Machine-learning estimates, not calculations

Within surrogate HSE06, O at an interstitial site and the Sc-on-Zr substitution side by side in monoclinic ZrO2 is found to have a binding energy of the complex formed via Sc_Zr(-1) + O_i(+1) → Sc_Zr–O_i(0) of 0.54 eV. Within ML-estimated HSE06, La on B's site next to interstitial O in hexagonal BN is found to have a binding energy of the complex formed via La_B(+1) + O_i(0) → La_B–O_i(+1) of 2.12 eV. Within ML-estimated HSE06, a nearest-neighbor pair of an extra, interstitial Cl atom and Y in place of one Ga atom in wurtzite GaN in P63mc is found to have a binding energy (positive if they attract) (Fermi level at the valence band's top) of 0.37 eV. W on Al's site next to Zr on La's site in rhombohedral perovskite LaAlO3 was studied in surrogate HSE06, where its pair binding energy (W_Al(+3) + Zr_La(+1) → W_Al–Zr_La(+4)) equals -0.04 eV. C at a Hf site next to I substituting for O in monoclinic HfO2 was studied in ML-estimated HSE06, where its binding energy (positive if they attract) (C_Hf(-2) + I_O(+1) → C_Hf–I_O(-1)) equals 3.03 eV. Within ML-estimated HSE06, Sr on Y's site next to interstitial Cu in bixbyite Y2O3 is found to have a reaction energy gain for Sr_Y(0) + Cu_i(+2) → Sr_Y–Cu_i(+2) of 0.84 eV. Within estimated HSE06, a complex of Ti on the Mo site and a Zn_Mo substitution in 2H-MoS2 in P63/mmc is found to have a defect-pair binding energy for Ti_Mo(-1) + Zn_Mo(-1) → Ti_Mo–Zn_Mo(-2) of 0.23 eV. Mn occupying one Ga site and F at a site normally held by As side by side in zinc-blende GaAs was studied in ML-estimated HSE06, where its binding energy (positive if they attract) (Fermi level at the conduction band's bottom) equals 0.66 eV. Within ML-HSE06, interstitial H next to interstitial Li in silicon is found to have a fixed-charge binding energy (q = 0) of 1.09 eV. O on C's site next to S on Si's site in 4H-SiC was studied in surrogate HSE06, where its binding energy for E_F pinned at the conduction band's bottom equals 2.4 eV. The first-neighbour pair formed by Ge occupying one Zn site and the Y-on-Ga substitution in crystalline InGaZnO4, with Ga and Zn ordered in rows was studied in surrogate HSE06, where its neutral binding energy equals 0.08 eV. One B atom in place of a host Si atom adjacent to an interstitial Be atom in zinc-blende SiGe in F-43m (an ordered alloy) was studied in estimated HSE06, where its charge-neutral pair binding energy equals 0.91 eV. Within ML-HSE06, Sc on C's site next to interstitial N in C in Fd-3m is found to have a binding energy (Fermi level at mid-gap) of 2.23 eV. Within ML-predicted HSE06, Sb on the Si sublattice and the O interstitial on neighbouring sites in alpha-quartz SiO2 is found to have a binding energy for all-neutral constituents of 2.86 eV. Hf replacing a Si atom next to Zr substituting for Si in beta-Si3N4 in P63/m was studied in ML-estimated HSE06, where its binding energy (positive if they attract) (between neutral defects) equals 0.03 eV. The Zr_In-Na_i pair in bixbyite In2O3 in Ia-3 was studied in ML-HSE06, where its Fermi-level-dependent binding energy at the conduction band's bottom equals -0.33 eV.